Machine-learning estimates, not calculations

Sc(0001) on Na2O(110) (antifluorite structure)
functional: ML-predicted r2SCAN+rVV10
remark: this method failed a lab check: a work of adhesion's change between two substrates
work of separation: 2.1 J/m²

monoclinic Nb6C5 (11-1)/hexagonal Dy (10-10) interface
functional: ML-predicted r2SCAN+rVV10
work of separation: 3.4 J/m²

orthorhombic Pd3S (110)/tetragonal WB (001) interface
functional: ML-predicted r2SCAN+rVV10
work of separation: 3 J/m²

tetragonal InBi (001)/trigonal MgI2 (0001) interface
functional: ML-predicted r2SCAN+rVV10
remark: this method failed a lab check: work of separation
work of separation: 0.2 J/m²

fcc Au (110)/orthorhombic TlI (111) interface
functional: ML-predicted r2SCAN+rVV10
remark: this method failed a lab check: work of separation
work of separation: 0.8 J/m²

cubic ZrC (100)/tetragonal Co2B (110) interface
functional: ML-predicted r2SCAN+rVV10
work of separation: 4.3 J/m²

hexagonal BaAg5 (0001)/rock-salt ThSe (100) interface
functional: ML-predicted r2SCAN+rVV10
work of separation: 1.1 J/m²

hexagonal Re (10-10)/tetragonal Si3Ge (210) [diamond structure (310)] interface
functional: ML-predicted r2SCAN+rVV10
remark: this method failed a lab check: work of separation
work of separation: 3.9 J/m²

cubic MgAg (110)/GaSe (0001) (P63/mmc) interface
functional: ML-predicted r2SCAN+rVV10
remark: this method failed a lab check: work of separation
work of separation: 0.4 J/m²

orthorhombic BaPd (010)/cubic SrF2 (110) interface
functional: ML-predicted r2SCAN+rVV10
remark: this method failed a lab check: work of separation
work of separation: 0.4 J/m²

orthorhombic ScGe (001)/hexagonal LaZn5 (11-21) interface
functional: ML-predicted r2SCAN+rVV10
work of separation: 2 J/m²

rhombohedral HgIn (10-14)/marcasite-type OsSb2 (110) interface
functional: ML-predicted r2SCAN+rVV10
remark: this method failed a lab check: work of separation
work of separation: 1.4 J/m²

orthorhombic Hf3AlN (001)/chalcopyrite AgGaTe2 (103) interface
functional: ML-predicted r2SCAN+rVV10
remark: this method failed a lab check: work of separation
work of separation: 2.1 J/m²

cubic LaMg2 (110)/chalcopyrite AgAlTe2 (110) interface
functional: ML-predicted r2SCAN+rVV10
remark: this method failed a lab check: work of separation
work of separation: 1.7 J/m²

tetragonal TaP (103)/orthorhombic VB (010) interface
functional: ML-predicted r2SCAN+rVV10
work of separation: 3.9 J/m²

fcc Pt (100)/α-Pt2Si (100) interface
functional: ML-predicted r2SCAN+rVV10
work of separation: 3.8 J/m²

cubic LaRh2 (100)/tetragonal BaNb4O6 (100) interface
functional: ML-predicted r2SCAN+rVV10
work of separation: 2.8 J/m²

Fm-3m ScSb(100) on F-43m CdTe(100)
functional: ML-predicted r2SCAN+rVV10
remark: this method failed a lab check: work of separation
work of separation: 0.4 J/m²

antifluorite K2Te (110)/cubic La2O3 (110) interface
functional: ML-predicted r2SCAN+rVV10
work of separation: 0.7 J/m²

rhombohedral KTbS2 (10-14)/rock-salt LiF (100) interface
functional: ML-predicted r2SCAN+rVV10
work of separation: 0.3 J/m²

cubic HfW2 (100)/defect chalcopyrite ZnAl2Se4 (100) interface
functional: ML-predicted r2SCAN+rVV10
remark: this method failed a lab check: work of separation
work of separation: 2.7 J/m²

TaN (10-11) (P-62m)/rhombohedral KYS2 (10-14) interface
functional: ML-predicted r2SCAN+rVV10
remark: this method failed a lab check: work of separation
work of separation: 1 J/m²

cubic LuS (100)/L10 NbIr (100) interface
functional: ML-predicted r2SCAN+rVV10
work of separation: 3.2 J/m²

cubic LaCd (111)/CaFe2O4-type SrIn2O4 (100) interface
functional: ML-predicted r2SCAN+rVV10
remark: this method failed a lab check: work of separation
work of separation: 3.1 J/m²

AuCu3-type TmIn3 (110)/cubic ZrRu (100) interface
functional: ML-predicted r2SCAN+rVV10
work of separation: 3.6 J/m²

Ag (111)/Sr-terminated SrVO3 (001) (cubic perovskite structure) interface
functional: ML-predicted r2SCAN+rVV10
remark: this method has passed no lab check, and failed one on pairs that react
work of separation: 0.9 J/m²

P6222 TaGe2(10-10) on Fm-3m Rb2Se(111)
functional: ML-predicted r2SCAN+rVV10
remark: this method failed a lab check: work of separation
work of separation: 0.9 J/m²

Ce(001) on Sn-ended Zr2SnC(0001) (211 MAX structure)
functional: ML-predicted r2SCAN+rVV10
remark: this method has passed no lab check, and failed one on pairs that react
work of separation: 2.9 J/m²

Pmc21 AlInN2(100) [wurtzite (11-20)] on Pnma Sb2Se3(100)
functional: ML-predicted r2SCAN+rVV10
work of separation: 0.6 J/m²

AgMg (110)/PbF2 (110) (fluorite structure) interface
functional: ML-predicted r2SCAN+rVV10
remark: this method failed a lab check: a work of adhesion's change between two substrates
work of separation: 0.8 J/m²

hexagonal YB2 (11-20)/cubic CaS (100) interface
functional: ML-predicted r2SCAN+rVV10
remark: this method failed a lab check: work of separation
work of separation: 0.8 J/m²

orthorhombic ScSi (010)/orthorhombic V3B4 (112) interface
functional: ML-predicted r2SCAN+rVV10
work of separation: 2.9 J/m²